Surrogate-model predictions

h-BN, C_N substitutional defect with one Cl atom in place of a host N atom as its nearest neighbour | ML-predicted HSE06 (remark: shallow levels aren't counted) | transition level above valence band (0/-1): 4.76 eV
CdTe (space group F-43m), Re_Cd with a neighbouring V_Cd carrying total charge -2, zinc-blende | ML-r2SCAN | long-range migration barrier: 1.55 eV
wurtzite GaN, complex of a single Ti atom replacing Ga and Cl substituting for N at nearest-neighbour separation | estimated HSE06 | fixed-charge binding energy (q = 0): 0.54 eV
monoclinic HfO2 (space group P21/c), lutetium replacing a hafnium atom next to a nitrogen interstitial | ML-predicted HSE06 (remark: shallow levels aren't counted) | transition level for -1/-2 relative to the VBM: 2.87 eV
SnO2 (space group P42/mnm), interstitial cobalt diffusion, rutile, charge +1 | surrogate r2SCAN | migration barrier: 0.55 eV
Si (space group Fd-3m), vacancy-mediated Mg diffusion, diamond-cubic, on Si's site, paired with a vacancy of Si, charge 0 | ML-predicted HSE06 | energy barrier for diffusion (excluding formation): 1.99 eV
diamond, nearest-neighbor pair of an extra, interstitial chlorine atom and an extra, interstitial chlorine atom | ML-predicted HSE06 (remark: shallow levels aren't counted) | thermodynamic +2/+1 level above the valence band: 1.36 eV
β-Ga2O3, nearest-neighbor pair of Zr substituting for Ga and substitutional B on the Ga sublattice | ML-HSE06 | equilibrium binding energy at the conduction band's bottom: 0.19 eV
SiGe, ordered as zinc blende (the real alloy is random), interstitial Mn and the Si monovacancy side by side | estimated HSE06 | pair binding energy (v_Si(-2) + Mn_i(0) → v_Si–Mn_i(-2)): 2.31 eV
monoclinic ZrO2, Na occupying one Zr site with P at a site normally held by Zr as its nearest neighbour | surrogate HSE06 | charge-conserving binding energy for Na_Zr(-1) + P_Zr(+2) → Na_Zr–P_Zr(+1): 1.33 eV
4H-SiC, one P atom in place of a host C atom as a nearest neighbour of an extra Ni atom between lattice sites | ML-predicted HSE06 (remark: shallow levels aren't counted) | thermodynamic +2/+1 level above the valence band: 0.53 eV
corundum (Al2O3), nearest-neighbour pair of Ag substituting for Al and Be substituting for Al | ML-HSE06 | binding energy (positive if they attract) (Ag_Al(+1) + Be_Al(+1) → Ag_Al–Be_Al(+2)): 0.55 eV
bixbyite In2O3 (space group Ia-3), interstitial F beside a Nb_In substitution | ML-HSE06 | energy lowering upon pairing, Nb_In(+2) + F_i(-1) → Nb_In–F_i(+1): 1.01 eV
bulk 2H-MoS2, nearest-neighbor pair of an extra, interstitial O atom and Re at a Mo site | estimated HSE06 (remark: shallow levels aren't counted) | transition level above valence band (+1/0): 1.04 eV
zinc-blende ZnS, first-neighbour pair formed by one Li atom in an interstitial position and one Sr atom in place of a host Zn atom | surrogate HSE06 (remark: shallow levels aren't counted) | +1/0 thermodynamic level (from VBM): 3.34 eV
ZnTe, C_Zn with a neighbouring V_Zn in the 0 charge state, zinc-blende | ML-predicted HSE06 | hopping barrier for long-range diffusion: 2.24 eV
sinoite (Si2N2O), interstitial Co next to interstitial O | ML-estimated HSE06 (remark: shallow levels aren't counted) | ε(0/-1) − E_V: 2.7 eV
Sc2O3, diffusing Cu interstitials carrying total charge +1, bixbyite | ML-predicted r2SCAN | hopping barrier for long-range diffusion: 0.83 eV
hexagonal La2O3, interstitial Fe and a vacancy on the O sublattice on neighbouring sites | estimated HSE06 | binding energy associated with v_O(-2) + Fe_i(-1) → v_O–Fe_i(-3): 0.9 eV
zinc-blende GaP, C on P's site next to interstitial Na | ML-predicted HSE06 | binding energy of the complex formed via C_P(-1) + Na_i(+1) → C_P–Na_i(0): 0.45 eV
beta-Si3N4, C atom at an interstitial site beside a B atom occupying a Si site | ML-predicted HSE06 | binding energy (positive if they attract) (B_Si(-1) + C_i(-1) → B_Si–C_i(-2)): 0.1 eV
GeO2 (space group P3121), mobile interstitial Cr with charge +1, α-quartz | ML-HSE06 | activation energy for migration: 0.22 eV
bixbyite Y2O3, Cu_Y + V_Y complex carrying total charge -5 | estimated r2SCAN | activation energy for migration: 2.13 eV
α-quartz SiO2, P substituting for Si with interstitial Cu as its nearest neighbour | surrogate HSE06 | pair binding energy (P_Si(+1) + Cu_i(+2) → P_Si–Cu_i(+3)): -2.03 eV